These calculated values have been blurred a little, so none is exact

[approximate HSE06 hybrid DFT] HfZrO4 (Pc), C on O's site next to Si on Hf's site, an ordered alloy: binding energy for C_O′′ + Si_Hf^× → (C_O–Si_Hf)′′ (energy released on pairing) = 1.58 eV
[approximate HSE06 hybrid DFT] ZB GaAs, missing arsenic atom adjacent to a substitutional indium impurity at the gallium site (remark: v_As can rearrange into a lower defect): binding energy for In_Ga^× + V_As^• → (In_Ga–V_As)^• (energy released on pairing) = 0.87 eV
[approximate HSE06 hybrid DFT] wurtzite GaN (P63mc), Mn on Ga's site next to interstitial Be: binding energy for Mn_Ga′ + Be_i^•• → (Mn_Ga–Be_i)^• (energy released on pairing) = 1.73 eV
[approximate HSE06 hybrid DFT] β-Si3N4 (P6_3/m), substitutional germanium impurity at the silicon site adjacent to a substitutional boron impurity at the silicon site: binding energy for neutral pair from neutral constituents (energy released on pairing) = 0.3 eV
[approximate HSE06 hybrid DFT] alpha-quartz GeO2 (P3121), Y on Ge's site next to a vacancy of O (remark: the host may rearrange around Y_Ge–v_O(-1); Y_Ge can rearrange into a lower defect): binding energy for Y_Ge′ + V_O^× → (Y_Ge–V_O)′ (energy released on pairing) = 0.66 eV
[approximate HSE06 hybrid DFT] cubic In2O3, substitutional zinc impurity at the indium site adjacent to a substitutional nitrogen impurity at the oxygen site: binding energy for N_O^••• + Zn_In′ → (N_O–Zn_In)^•• (energy released on pairing) = 2.87 eV
[approximate HSE06 hybrid DFT] alpha-quartz SiO2 (P3221), S on O's site next to interstitial Cu: binding energy for Fermi energy at mid-gap (energy released on pairing) = 0.28 eV
[approximate HSE06 hybrid DFT] zinc-blende SiGe, interstitial fluorine atom adjacent to a substitutional gallium impurity at the silicon site, an ordered alloy (remark: Ga_Si–F_i(0) can rearrange into a lower defect; Ga_Si–F_i can rearrange into a lower defect; F_i(+1) can rearrange into a lower defect; F_i can rearrange into a lower defect): binding energy for Ga_Si′ + F_i^• → (Ga_Si–F_i)^× (energy released on pairing) = 0.9 eV